Estimates, from a fitted model

# ML-estimated Debye temperature [kelvin]; ML-estimated thermal conductivity κ [W/m·K]; ML-estimated highest optical phonon frequency [wavenumbers]; ML-estimated H_V [HV]
Fe4SrP12 = 654 9 498 1144
cubic Fe0.9Ga0.1 (Im-3m) = 408 22 318 486
IrErMn2 = 265 9 234 491
Nb0.96V0.04 = 270 37 230 129
BeGeAs2 = 410 37 555 886
CdSiSb2 = 223 4.7 335 424
CoSBr = 218 4.8 432 317
In0.59Pb0.41 = 111 14 119 71
Ru2SnTi = 444 10 243 860
Sn2Mn6Ba3K16Sb14 = 175 0.8 234 150
GdSb2 = 211 8 168 271
Ba3Rh3As2 = 197 4.8 262 315
cubic Pd3HoC (Pm-3m) = 257 9 513 405
Ba4Co2S15Au6 = 184 0.79 418 211
BaTbGe = 206 1.3 175 237
Sn2Co12Ce3Ge10 = 372 14 325 723